Values estimated by a neural network for possibly hypothetical materials (not simulated directly):

We ran ML-r2SCAN meta-GGA on a single gallium impurity atom in cubic iridium [Fm-3m] and found that its solution energy E$_{sol}$ (elemental solute reference) is -0.46 eV.
We ran ML-r2SCAN meta-GGA on the (100) face of orthorhombic ordered Cs$_{0.75}$K$_{0.25}$F [Cmmm] and found that its valence band maximum below the vacuum level is 5.54 eV.